Estimated by a model fitted to DFT

Crystal; Method; Remark; Work of separation W_sep [J m⁻²]
SrO-terminated cubic perovskite-type SrTiO3(001) covered by Pb(111); ML-predicted r²SCAN+rVV10; this method failed a lab check: a work of adhesion's change between two substrates; 0.47
P42/mnm TiO2(100) on P21/c NdS2(100); ML-predicted r²SCAN+rVV10; -; 0.66